# Estimates from a network trained on simulations for possibly hypothetical materials (not first-principles results)

We ran ML-r²SCAN+rVV10 on a Nb2CS2 contact to 1L-antimonene and found that its rigid work of separation is 0.30 J m-2.
When CrW3(AsO4)6 (P31m, #157) is calculated with ML-HSE06, the optical permittivity ε_opt is 3.59.
When PdTe on Si(110) is calculated with ML-r2SCAN, the interfacial energy is 0.29 J m-2.
When the (112) surface of ZnAlMoO4 (P-4m2) is calculated with an ML model of the study of adsorption in HSE06 (starting from r²SCAN's structures), the HSE06 ΔE_ads(F) is -1.75 eV.